Estimates for ideal, clean interfaces

1. Zr(0001) [P63/mmc] on LaH2(110) [Fm-3m]: ML-predicted r²SCAN+rVV10 work of interfacial separation 1.83 J/m^2
2. Fm-3m ZrO2(110) on Pbca HfO2(010): ML-predicted r²SCAN+rVV10 work of interfacial separation 2.11 J/m^2
3. Pm-3n Cr3Si(100) on P63/mmc Mo2GaC(10-10): ML-predicted r²SCAN+rVV10 work of interfacial separation 3.31 J/m^2
4. Im-3m Ta(110) on Pm-3m LaSn3(111): ML-predicted r²SCAN+rVV10 work of interfacial separation 2.81 J/m^2
5. Hf5Si3(10-10) [P63/mcm] on NiS(02-21) [R3m]: ML-predicted r²SCAN+rVV10 work of interfacial separation 3.65 J/m^2
6. P63/mmc Co(0001) on Fm-3m Cs2GeF6(111): ML-predicted r²SCAN+rVV10 (remark: this method failed a lab check: work of separation) work of interfacial separation 0.29 J/m^2
7. Nb(100) [Im-3m] on Co2AlSi2(0001) [P-3m1]: ML-predicted r²SCAN+rVV10 work of interfacial separation 4.42 J/m^2
8. HoAs(100) [Fm-3m] on Pt2Si3(10-10) [P63/mmc]: ML-predicted r²SCAN+rVV10 work of interfacial separation 1.54 J/m^2
9. Rh2O3(001) [Pbcn] on C(110) [Fd-3m]: ML-predicted r²SCAN+rVV10 work of interfacial separation 3.74 J/m^2
10. ZrTe2(0001) [P-3m1] on Ta(100) [Im-3m]: ML-predicted r²SCAN+rVV10 work of interfacial separation 2 J/m^2
11. TmAu(100) [Pm-3m] on RhSi(100) [P213]: ML-predicted r²SCAN+rVV10 work of interfacial separation 3.37 J/m^2
12. ScSi(010) [Cmcm] on AgInSe2(101) [I-42d]: ML-predicted r²SCAN+rVV10 (remark: this method failed a lab check: work of separation) work of interfacial separation 1.43 J/m^2
13. Zr5Al3C(10-10) [P63/mcm] on ScF3(110) [Pm-3m]: ML-predicted r²SCAN+rVV10 (remark: this method failed a lab check: work of separation) work of interfacial separation 0.89 J/m^2
14. NaCl(100) [Fm-3m] on Li2S(110) [Fm-3m]: ML-predicted r²SCAN+rVV10 work of interfacial separation 0.49 J/m^2
15. P-3m1 Ni2In3(10-10) on Fm-3m NbC(100): ML-predicted r²SCAN+rVV10 work of interfacial separation 2.12 J/m^2
16. Na(110) [Im-3m] on Ir(111) [Fm-3m]: ML-predicted r²SCAN+rVV10 work of interfacial separation 1.93 J/m^2